To the reader: each result here is what a machine-learned model estimates the named functional would give, not a calculation or measurement. Some random noise has been added.

For the La(111)/CrB-type TaB(111) interface after the addition of a sheet density of 9.8e14 F atoms per cm² (remark: this method has passed no lab check, and failed one on pairs that react), we find the ML-r2SCAN+rVV10 work of separation (relaxed separated slabs minus the joined interface, per unit area, with the impurity on its preferred side) to be 2.05 J/m2.
In ML-hybrid DFT (HSE06), the pairing energy for neutral defects (positive means attraction) associated with Re on Sr's site next to interstitial Ta in tetragonal SrTiO3 (I4/mcm) is about 5.60 eV.
The relaxed separation work (lower of the values for leaving the impurity on the film or on the substrate) that ML-r2SCAN+rVV10 assigns to the Li(110)-on-rock salt-type ZrN(001) interface carrying H at 1.08 monolayer coverage (remark: this method has passed no lab check, and failed one on pairs that react) is about 2.1 J/m2.
The value we adopt for the ML-r2SCAN+rVV10 separation energy per unit area (after relaxation, impurity kept on the side that minimizes the energy) of an overlayer of Rh(111) on δ-MoN-type MoN(10-11) with 11.6 Zr atoms per square nanometre at the buried interface (remark: this method has passed no lab check, and failed one on pairs that react) is 4.6 J/m2.
Our ML-hybrid DFT (HSE06) estimate of the interstitial trapping energy (energy before capture minus energy after, neutral charge states throughout) for the C interstitial held at the vacancy-centred In3V cluster in diamond-cubic Ge (Fd-3m) is 4.1 eV.
The work of separation that ML-DFT (r2SCAN) assigns to the RuAl(110)/CrB-type NbB(111) junction incorporating 0.40 ML of H (remark: not checked against measurements) is 2.7 J/m2.
The ML-DFT (r2SCAN) number for the energy of segregation (dopant at the optimal interface site minus dopant in the semiconductor) of the Ni_i defect at the ErS/Si(111) interface (remark: an idealized interface) is about -0.9 eV.
For reference, the ML-DFT (r2SCAN) energy of segregation (dopant at the optimal interface site minus dopant in the semiconductor) for a single C interstitial at the Zr<sub>5</sub>Ge<sub>3</sub> (Mn5Si3 type)/Si(110) interface (remark: an idealized interface) is about -3.0 eV.
